Output of a DFT surrogate (not calculations)

| Crystal | Space group | System | Method | Remark | Result |
|---|---|---|---|---|---|
| bilayer Na2SO3 | - | - | ML-r²SCAN+rVV10 | this method failed a lab check | energy per unit area required to separate the layers 0.314 J/m² |
| Ca20Sb9As3 | C2/m | - | ML-DFT (r2SCAN) | - | shear modulus 20.7 GPa |
| triclinic C1 Lu1 O3 | P1 | - | ML-DFT (r2SCAN) | - | high-frequency dielectric constant 3.34 |
| tetragonal Ag1 In1 Se2 | I-42d | substitutional As impurity at the Se site | ML-hybrid DFT (HSE06) | further charges may be stable | transition level ε(0/-) measured from the VBM 0.63 eV |
| triclinic Gd1 Ir2 O3 Po9 Y3 | P1 | - | ML-r²SCAN+U | - | electron effective mass m* 0.38 m0 |
| cubic As1 Ca1 Zr3 | Pm-3m | - | ML-DFT (r2SCAN) | - | bulk modulus 85 GPa |
| monoclinic Cl14 Cr1 K2 Li4 Os2 | Cm | - | ML-r²SCAN+U+rVV10 | - | hole effective mass m_h* 6.7 m0 |
| orthorhombic B1 Ba1 In1 Sn2 | Immm | - | ML-r²SCAN+rVV10 | - | estimated bandgap energy 0.00 eV |
| HfN(100) contact to 1L MoSi2N4 | - | - | ML-r²SCAN+rVV10 with HSE06 band edges | this method failed a lab check | Schottky barrier height for electrons -0.15 eV |
| orthorhombic As1 Ga1 Ge2 O16 Ti4 | Pmma | (1 0 1) facet | ML-DFT (r2SCAN) | - | ionization potential 7.63 eV |
| monoclinic Si4 Ta1 W7 | C2 | - | ML-DFT (r2SCAN) | - | estimated bandgap energy 0.00 eV |
| Zr2Pd/Si(001) interface, with Ag segregated at the interface | - | - | ML-r²SCAN with HSE06 band edges | this method failed a lab check | Schottky barrier height for electrons 0.31 eV |